Estimates, from a fitted model

For each compound: ML-estimated bulk modulus [GPa]; ML-estimated highest phonon frequency [cm⁻¹]; ML-estimated Debye temperature [K]; ML-estimated volume per atom [Å³]
TeBr is 16 190 140 33
Bi2SeI is 38 160 130 34
Sr4H3Ru2C3O14 is 63 2700 360 12.1
NH4As4O6Cl is 25 2000 270 13.1
K2CaH4 (potassium calcium hydride) is 21 1100 370 19.2
Ir0.9Co0.1Ge2 (iridium cobalt germanide) (P21/c) is 160 290 300 16.4
LaCo4P12 (lanthanum cobalt phosphide) is 150 480 610 14.3
NdCoSi5 is 120 430 490 16.5
KAs3 (potassium arsenide) is 14 320 180 30
ZrHg4O4 (zirconium mercury oxide) is 59 640 180 17.9
Cu2Te3 (copper telluride) is 42 190 190 24
Fe2.69Pd0.08Al0.12O4 (iron palladium aluminum oxide) is 190 680 550 10.2
As0.8P0.2 is 36 370 240 22
K0.2Na1.8MgC2O6 is 66 1500 510 10.8
Ni4Ta2O9 is 190 810 490 10.5
Na2Ca(TiO3)2 is 90 810 520 12.7